Estimated by a model fitted to DFT

A Be atom occupying a Hf site paired with P replacing a Hf atom in HfZrO4 (Pc) (an ordered alloy) was studied in estimated HSE06, where its neutral complex dissociation energy equals 4.12 eV.